Machine-learning estimates, not calculations

- Ccce AuSn4(110) on P-4m2 CdZnTe2(100) [zincblende (110)]: estimated r²SCAN+rVV10 (remark: this method failed a lab check: work of separation) work of separation 0.6 J/m²
- Ag3AsS4(010) (Pmn21) on top of LuTaO4(010) (P2/c): estimated r²SCAN+rVV10 work of separation 0.5 J/m²
- Pnma Ir2Si(001) on Fm-3m VH2(111): estimated r²SCAN+rVV10 work of separation 2.8 J/m²
- P63/mmc V2GaC(0001) on Pm-3m Ti3AlC(100): estimated r²SCAN+rVV10 work of separation 4.6 J/m²
- Os(10-11) (P63/mmc) on top of FeNi3(100) (Pm-3m): estimated r²SCAN+rVV10 work of separation 6 J/m²
- Cu(110) (Fm-3m) on top of TbAsO4(100) (I41/amd): estimated r²SCAN+rVV10 (remark: this method failed a lab check: work of separation) work of separation 1 J/m²
- BaGeF6(11-20) (R-3m) on top of TaBO4(110) (I41/amd): estimated r²SCAN+rVV10 work of separation 0.4 J/m²
- TaB(010) (Cmcm) on top of CdCl2(0001) (R-3m): estimated r²SCAN+rVV10 (remark: this method failed a lab check: work of separation) work of separation 1.5 J/m²
- ScNi2(100) (Fd-3m) on top of W2C(111) (Pbcn): estimated r²SCAN+rVV10 work of separation 4.5 J/m²
- ScRh3(110) (Pm-3m) on top of TaSe3(001) (P21/m): estimated r²SCAN+rVV10 work of separation 2.2 J/m²
- As(0001) (R-3m) on top of LaSeF(0001) (P63/mmc): estimated r²SCAN+rVV10 (remark: this method failed a lab check: work of separation) work of separation 0.3 J/m²
- SnSe(010) (Cmcm) on top of BaSnO3(100) (Pm-3m): estimated r²SCAN+rVV10 work of separation 1.2 J/m²
- Pm-3m PrB6(111) on Pnma Co2Si(001): estimated r²SCAN+rVV10 work of separation 2.5 J/m²
- LiTl(111) (Pm-3m) on top of PdP2O6(010) (Pmna): estimated r²SCAN+rVV10 (remark: this method failed a lab check: work of separation) work of separation 1.4 J/m²
- TiRu(110) (Pm-3m) on top of CaZn2As2(10-11) (P-3m1): estimated r²SCAN+rVV10 (remark: this method failed a lab check: work of separation) work of separation 1.9 J/m²
- VN(100) (Fm-3m) on top of W2B(211) (I4/mcm): estimated r²SCAN+rVV10 work of separation 2.9 J/m²
- Cu3Ge(100) (Pmmn) on top of Ga(100) (Cmce): estimated r²SCAN+rVV10 work of separation 1.8 J/m²
- I4/mcm Mo5Si3(110) on Im-3m Li(110): estimated r²SCAN+rVV10 work of separation 2.3 J/m²
- YPt3(100) (Pm-3m) on top of Pt2Si(100) (I4/mmm): estimated r²SCAN+rVV10 work of separation 3.5 J/m²
- Hf5Si3(10-10) (P63/mcm) on top of Xe(110) (Fm-3m): estimated r²SCAN+rVV10 (remark: this method failed a lab check: work of separation) work of separation 0.2 J/m²
- P42/mnm V8N(100) on Pa-3 PdAs2(100): estimated r²SCAN+rVV10 work of separation 3.7 J/m²
- CrB(010) (Cmcm) on top of TaSe3(001) (P21/m): estimated r²SCAN+rVV10 work of separation 2.2 J/m²
- TiB(101) covered by Au(001): estimated r²SCAN+rVV10 (remark: this method has passed no lab check, and failed one on pairs that react) work of separation 3.1 J/m²
- I41/amd Mg2NF(001) on P4/nmm NdOCl(001): estimated r²SCAN+rVV10 work of separation 0.6 J/m²